formula; theory; remark; elastic modulus [GPa]
amorphous Y/Ge-doped SiO2 (14 cation % Y and 10 cation % Ge); ML-r2SCAN+rVV10; a learned potential made the glass; 67
amorphous Ti-doped Ta2O5 (4 cation % Ti); ML-r2SCAN+rVV10; a learned potential made the glass; 93
amorphous Si-Al-Zn-O (cation ratio Si:Al:Zn = 47:32:21); ML-r2SCAN+rVV10; a learned potential made the glass; 84
amorphous indium-germanium-arsenic (20 at.% In, 34 at.% Ge and 46 at.% As); ML-r2SCAN+rVV10; a learned potential made the glass; 52.2
amorphous Si56Al29Ni15 oxide; ML-r2SCAN+rVV10; a learned potential made the glass; 81
amorphous Co75Ge9Sc16; ML-DFT (r2SCAN); "a learned potential made the glass; the modulus is about 15% above a fully relaxed glass's"; 124
amorphous Co69Fe19B8Sc4; ML-DFT (r2SCAN); "a learned potential made the glass; the modulus is about 15% above a fully relaxed glass's"; 151
amorphous Sn/Ga/Al-doped In2O3 (6 cation % Sn, 3 cation % Ga and 3 cation % Al); ML-r2SCAN+rVV10; a learned potential made the glass; 111
amorphous W-Bi-Zn-O (cation ratio W:Bi:Zn = 75:17:8); ML-r2SCAN+rVV10; a learned potential made the glass; 37.9
amorphous C43H16Mg19N22 at 2.730 g/cm³; ML-r2SCAN+rVV10; a learned potential made the glass; 278
amorphous zinc-antimony-selenium (21 at.% Zn, 16 at.% Sb and 63 at.% Se); ML-r2SCAN+rVV10; a learned potential made the glass; 24.3
amorphous arsenic-carbon (5 at.% As and 95 at.% C, mass density 2.289 g cm⁻³); ML-r2SCAN+rVV10; a learned potential made the glass; 266
amorphous Ta54Ga46 oxide; ML-r2SCAN+rVV10; a learned potential made the glass; 89
amorphous Hf-Nb-Sr-O (cation ratio Hf:Nb:Sr = 50:26:24); ML-r2SCAN+rVV10; a learned potential made the glass; 97
amorphous tantalum-hafnium-cobalt (51 at.% Ta, 26 at.% Hf and 23 at.% Co); ML-DFT (r2SCAN); "a learned potential made the glass; the modulus is about 15% above a fully relaxed glass's"; 119
amorphous Ga15B8Si77; ML-r2SCAN+rVV10; a learned potential made the glass; 99
amorphous In-Sn-Ge-Ta-O (cation ratio In:Sn:Ge:Ta = 45:27:15:13); ML-r2SCAN+rVV10; a learned potential made the glass; 106
amorphous Ti-Zn-O (cation ratio Ti:Zn = 59:41); ML-r2SCAN+rVV10; a learned potential made the glass; 111
amorphous Sr29B18.6O43.5N8.9; ML-r2SCAN+rVV10; a learned potential made the glass; 51.9
amorphous Zn-doped Ta2O5 (10 cation % Zn); ML-r2SCAN+rVV10; a learned potential made the glass; 93
amorphous Zr-Ta-Hf-O (cation ratio Zr:Ta:Hf = 49:32:19); ML-r2SCAN+rVV10; a learned potential made the glass; 125
amorphous Y-doped TiO2 (9 cation % Y); ML-r2SCAN+rVV10; a learned potential made the glass; 125
amorphous Ge27Sb25Se23Te25; ML-r2SCAN+rVV10; a learned potential made the glass; 25.5
amorphous tungsten-chromium-nitrogen (47 at.% W, 24 at.% Cr and 29 at.% N, mass density 2.785 g cm⁻³); ML-r2SCAN+rVV10; a learned potential made the glass; 303
amorphous germanium-antimony-tellurium (23 at.% Ge, 31 at.% Sb and 46 at.% Te); ML-r2SCAN+rVV10; a learned potential made the glass; 25.7
amorphous Fe48B27Al25; ML-DFT (r2SCAN); "a learned potential made the glass; the modulus is about 15% above a fully relaxed glass's"; 180
amorphous germanium-antimony-tellurium-selenium (20 at.% Ge, 34 at.% Sb, 34 at.% Te and 12 at.% Se); ML-r2SCAN+rVV10; a learned potential made the glass; 25.2
amorphous gallium-germanium-selenium (32 at.% Ga, 35 at.% Ge and 33 at.% Se); ML-r2SCAN+rVV10; a learned potential made the glass; 63
amorphous La88Ni7Si5 oxynitride with 45% N; ML-r2SCAN+rVV10; a learned potential made the glass; 71
amorphous molybdenum-bismuth-aluminum (59 at.% Mo, 22 at.% Bi and 19 at.% Al); ML-DFT (r2SCAN); "a learned potential made the glass; the modulus is about 15% above a fully relaxed glass's"; 98
amorphous Al20.7La11.4Hf10.1O36.4N21.4; ML-r2SCAN+rVV10; a learned potential made the glass; 123
amorphous germanium-antimony-tellurium-sulfur (21 at.% Ge, 24 at.% Sb, 34 at.% Te and 21 at.% S); ML-r2SCAN+rVV10; a learned potential made the glass; 23.3